Estimates, from a fitted model

It is known that Ta5B3 has an ML-estimated workfunction of 4.01 electron volts.